Surrogate-model predictions

Crystal; Functional; Remark; Work of separation W_sep [J m⁻²]
GaSb(111)B [F-43m] grown on ThSe2(001) [Pnma]; surrogate r²SCAN+rVV10; -; 0.97
ScPt(110) [Pm-3m] grown on BAs(110) [F-43m]; surrogate r²SCAN+rVV10; this method failed a lab check: work of separation; 2.19
Li3NbO4(110) [I-43m] grown on Ag2SO4(011) [Fddd]; surrogate r²SCAN+rVV10; -; 0.8
I4/mcm Fe2B(001) on P21/m HfSe3(10-1); surrogate r²SCAN+rVV10; this method failed a lab check: work of separation; 2.19
Pm-3m ZrRh3(111) on P4/nmm ThOS(001); surrogate r²SCAN+rVV10; this method failed a lab check: work of separation; 2.12
Mo(110) [Im-3m] grown on Ta2Te3(20-1) [C2/m]; surrogate r²SCAN+rVV10; -; 1.64
CaPtO3(110) [Cmcm] grown on Ag2SeO4(011) [Fddd]; surrogate r²SCAN+rVV10; -; 1.14
BPO4(100) [I-4] grown on Ba2ZnAs2(010) [Ibam]; surrogate r²SCAN+rVV10; -; 0.59